These calculated values have been blurred a little, so none is exact

compound & symmetry & case & method & remark & result \\
\hline
baddeleyite-type HfO2 & - & O_i-W_Hf & approximate hybrid DFT (HSE06) & - & binding energy (positive if they attract) (W_Hf(+2) + O_i(-2) → W_Hf–O_i(0)) 1.05 eV \\
monoclinic ZrO2 & - & Hf_Zr-Cl_O & approximate hybrid DFT (HSE06) & - & binding energy (positive if they attract) (between neutral defects) 0.38 eV \\
4H-SiC & - & H_i-B_C & approximate hybrid DFT (HSE06) & - & binding energy (positive if they attract) (Fermi level at mid-gap) 2.15 eV \\
GaN & - & Si_Ga-B_Ga & approximate hybrid DFT (HSE06) & - & binding energy (positive if they attract) (Fermi level at the conduction band's bottom) -0.14 eV \\
HfZrO4 & #7 & Sr_Hf-La_Hf, an ordered alloy & approximate hybrid DFT (HSE06) & the host may rearrange around La_Hf–Sr_Hf(+1); the host may rearrange around Sr_Hf(+1) & binding energy (positive if they attract) (La_Hf(0) + Sr_Hf(+1) → La_Hf–Sr_Hf(+1)) 0.4 eV \\
ZnO & - & H_i-F_O & approximate hybrid DFT (HSE06) & - & binding energy (positive if they attract) (F_O(+1) + H_i(+1) + 2 e⁻ → F_O–H_i(0)) -0.63 eV \\
monoclinic Ga2O3 & - & V_Ga-S_O & approximate hybrid DFT (HSE06) & S_O–v_Ga(+3) can rearrange into a lower defect; S_O–v_Ga can rearrange into a lower defect; the host may rearrange around v_Ga(-2); v_Ga can rearrange into a lower defect & binding energy (positive if they attract) (Fermi level at mid-gap) 4.51 eV \\
Si & - & V_Si-Ga_Si & approximate hybrid DFT (HSE06) & - & binding energy (positive if they attract) (between neutral defects) 1.35 eV \\
cubic BAs & #216 & V_B-Si_As & approximate hybrid DFT (HSE06) & - & binding energy (positive if they attract) (Fermi level at the valence band's top) 1.05 eV \\
GaAs & - & Zn_Ga-Zn_Ga & approximate hybrid DFT (HSE06) & - & binding energy (positive if they attract) (Zn_Ga(-1) + Zn_Ga(-1) → Zn_Ga–Zn_Ga(-2)) -0.58 eV \\
c-In2O3 & - & Zn_In-Si_In & approximate hybrid DFT (HSE06) & - & binding energy (positive if they attract) (Fermi level at the conduction band's bottom) 0.95 eV \\
rutile SnO2 & - & H_i-H_i & approximate hybrid DFT (HSE06) & - & binding energy (positive if they attract) (Fermi level at the conduction band's bottom) -0.71 eV \\
beta-Si3N4 & P63/m & Mg on Si's site next to interstitial O & approximate hybrid DFT (HSE06) & Mg_Si–O_i can rearrange into a lower defect; the host may rearrange around O_i(-2) & binding energy (positive if they attract) (Fermi level at mid-gap) -0.17 eV \\
h-BN & P63/mmc & C on B's site next to O on N's site & approximate hybrid DFT (HSE06) & - & binding energy (positive if they attract) (C_B(0) + O_N(+1) → C_B–O_N(+1)) -0.94 eV \\
CdTe & - & P_Te-Ga_Cd & approximate hybrid DFT (HSE06) & - & binding energy (positive if they attract) (Fermi level at mid-gap) 0.28 eV \\
cubic Sc2O3 & #206 & V_Sc-Zr_Sc & approximate hybrid DFT (HSE06) & - & binding energy (positive if they attract) (Zr_Sc(+1) + v_Sc(-3) → Zr_Sc–v_Sc(-2)) 0.95 eV \\
Ge & - & V_Ge-N_Ge & approximate hybrid DFT (HSE06) & - & binding energy (positive if they attract) (N_Ge(0) + v_Ge(-1) → N_Ge–v_Ge(-1)) 1.94 eV \\
bixbyite Y2O3 & - & O_i-Hf_Y & approximate hybrid DFT (HSE06) & - & binding energy (positive if they attract) (Fermi level at the conduction band's bottom) -0.04 eV \\
GaSb & - & Te_Sb-Be_Ga & approximate hybrid DFT (HSE06) & - & binding energy (positive if they attract) (Be_Ga(-1) + Te_Sb(+1) → Be_Ga–Te_Sb(0)) 0.17 eV \\
2H-WSe2 & #194 & Ta_W-P_Se & approximate hybrid DFT (HSE06) & - & binding energy (positive if they attract) (between neutral defects) 0.29 eV \\
zinc-blende SiGe & F-43m & Ga on Si's site next to interstitial O, an ordered alloy & approximate hybrid DFT (HSE06) & - & binding energy (positive if they attract) (Fermi level at mid-gap) 0.61 eV \\
2H-WS2 & P63/mmc & C on S's site next to Re on W's site & approximate hybrid DFT (HSE06) & the donor level of Re_W is probably too deep & binding energy (positive if they attract) (C_S(-1) + Re_W(0) → C_S–Re_W(-1)) 0.75 eV \\
α-Al2O3 & R-3c & La on Al's site next to Zr on Al's site & approximate hybrid DFT (HSE06) & some electrons of La_Al–Zr_Al(-2) may be the host's own & binding energy (positive if they attract) (Fermi level at the conduction band's bottom) 1.01 eV \\
AlN & - & O_N-Li_Al & approximate hybrid DFT (HSE06) & - & binding energy (positive if they attract) (Fermi level at mid-gap) 2.21 eV \\